Formula  Symmetry  Functional  Remark  Predicted Eg [eV]
AcPu7Br12N4  P-1  ML-r2SCAN+rVV10  -  0.33
Cd3Co2Cu2O5  R3m, No. 160  ML-DFT-r2SCAN  -  0.00
TmAl8Fe2Cu2  P2_1/m, No. 11  ML-DFT-r2SCAN  4f levels left out  0.00
Hf3Mn2V18CrRh4  P-3m1, No. 164  ML-DFT-r2SCAN  -  0.00